A fitted model's guesses for possibly hypothetical materials (not first-principles results):

According to ML-HSE06 hybrid DFT, HI5Rb6 in C2/m has an estimated band gap Eg of 4.49 eV.
At the ML-HSE06 hybrid DFT level, C3GaNSi3 in P63mc shows an estimated band gap Eg of 3.24 eV.
According to ML-HSE06 hybrid DFT, Cs3Sb3Sn in C2/m has an estimated band gap Eg of 0.92 eV.
At the ML-HSE06 hybrid DFT level, Fe5Na4O10 in P-1 shows an estimated band gap Eg of 1.78 eV.
According to ML-HSE06 hybrid DFT, Tm2GeO5 in Pnma (remark: 4f levels left out) has an estimated band gap Eg of 5.46 eV.
According to ML-HSE06 hybrid DFT, C6H8N4S in C2/c has an estimated band gap Eg of 3.97 eV.
According to ML-HSE06 hybrid DFT, AlAsBeTe in R3m has an estimated band gap Eg of 2.32 eV.
According to ML-G0W0 with spin-orbit coupling, Ba6Hf5NiO18 in R-3m has an estimated band gap Eg of 3.46 eV.
At the ML-HSE06 hybrid DFT level, CaGePb2S4 in P2/m shows an estimated band gap Eg of 0.82 eV.
According to ML-HSE06 hybrid DFT, CrMn3S8 in C2 has an estimated band gap Eg of 0.06 eV.
According to ML-HSE06 hybrid DFT, Fe31MnO32 in Fmm2 has an estimated band gap Eg of 1.97 eV.
According to ML-HSE06 hybrid DFT, C7H11Hf3O2S in P-1 has an estimated band gap Eg of 3.29 eV.
At the ML-HSE06 hybrid DFT level, TlFe(BO3)2 in R-3 shows an estimated band gap Eg of 3.32 eV.
According to ML-HSE06 hybrid DFT, SrHf2F10 in C2/c has an estimated band gap Eg of 9.11 eV.
At the ML-HSE06 with spin-orbit coupling level, Sn14H18C27 in P41212 shows an estimated band gap Eg of 1.68 eV.
According to ML-HSE06 hybrid DFT, Co2LaPt6Yb3 in P4mm has an estimated band gap Eg of 0.00 eV.